# Estimates from a network trained on simulations for real and hypothetical materials (not first-principles results)

## C₁₄H₆S₄ (C2/c, #15), antisite H on the S sublattice (H_S), at the defect's most favorable μ limit
ML-r²SCAN+rVV10 with HSE06 band edges results
remark: further charges may be stable
defect formation energy E^f for a mid-gap Fermi level: 1.2 eV

## Cu₄Ge (I4/m, #87)
ML-r²SCAN results
electron-phonon resistivity at 300 K: 6 μΩ-cm